Machine-learning estimates, not calculations

Formula & Method & Remark & Interfacial work of separation [J m⁻²] \\
\hline
tetragonal AgInSe$_2$ (101)/monoclinic Nb$_2$O$_5$ (100) & ML-r2SCAN+rVV10 & - & 0.4 \\
α-SrBr$_2$ (110)/rhombohedral Bi$_2$Se$_3$ (0001) & ML-r2SCAN+rVV10 & - & 0.2 \\
B2 HoHg (110)/cubic Laves phase YRh$_2$ (100) & ML-r2SCAN+rVV10 & - & 3.05 \\
cubic LuS (100)/trigonal Rb$_2$PtC$_2$ (10$\bar{1}$0) & ML-r2SCAN+rVV10 & this method failed a lab check: work of separation & 0.22 \\
bcc Cs (100)/cubic MgPd (110) & ML-r2SCAN+rVV10 & - & 0.68 \\
monoclinic Cu$_2$SiS$_3$ (010)/ferroelectric orthorhombic HfO$_2$ (110) & ML-r2SCAN+rVV10 & - & 1.8 \\
hexagonal NbAu$_2$ (11$\bar{2}$0)/cubic CeO$_2$ (111) & ML-r2SCAN+rVV10 & this method failed a lab check: work of separation & 2.03 \\
NaCl-type LaBi (100)/cubic Ca (111) & ML-r2SCAN+rVV10 & - & 1.18 \\
ε-Ni$_3$N (10$\bar{1}$1)/hexagonal Ti$_2$AlC (0001) & ML-r2SCAN+rVV10 & - & 4.71 \\
P42/mnm ZnF2(110) on P6222 CrSi2(10-10) & ML-r2SCAN+rVV10 & - & 1.35 \\
cubic ZnFe$_2$O$_4$ (100)/orthorhombic FeSe$_2$ (101) & ML-r2SCAN+rVV10 & - & 1.64 \\
orthorhombic Nb$_2$C (201)/hexagonal AlN (10$\bar{1}$0) & ML-r2SCAN+rVV10 & this method failed a lab check: work of separation & 2.73 \\
Pnma Pd3B(010) on R-3m B13C2(0001) & ML-r2SCAN+rVV10 & - & 3.64 \\
hexagonal WN (0001)/skutterudite CoSb$_3$ (110) & ML-r2SCAN+rVV10 & this method failed a lab check: work of separation & 3.27 \\
B1 NaI (100)/ferroelectric orthorhombic HfO$_2$ (100) & ML-r2SCAN+rVV10 & - & 0.39 \\
orthorhombic YGe$_3$ (010)/face-centered cubic Pb (100) & ML-r2SCAN+rVV10 & - & 1.49 \\
P-31m Ta2N(11-2-1) on Fm-3m ErAs(100) & ML-r2SCAN+rVV10 & - & 2.28 \\
Nb (110) on BaF$_2$ (111) & ML-r2SCAN+rVV10 & this method failed a lab check: a work of adhesion's change between two substrates & 0.71 \\
Pm-3m NdZn(100) on Pnma PtSi(011) & ML-r2SCAN+rVV10 & - & 3.02 \\
D8m V$_5$Si$_3$ (101)/orthorhombic Cu$_3$Sn (100) & ML-r2SCAN+rVV10 & - & 3.04 \\
P4/mcc NbTe4(100) on R-3m TlErS2(0001) & ML-r2SCAN+rVV10 & this method failed a lab check: work of separation & 0.23 \\
face-centered cubic Pd (100)/CsCl-type TiRe (100) & ML-r2SCAN+rVV10 & - & 5.03 \\
triclinic HfZrO$_4$ (001) [baddeleyite (001)]/tetragonal TlAlF$_4$ (001) & ML-r2SCAN+rVV10 & - & 0.45 \\
hexagonal Pt$_2$Si$_3$ (0001)/monoclinic Ni$_3$Sn$_4$ (001) & ML-r2SCAN+rVV10 & - & 2.02 \\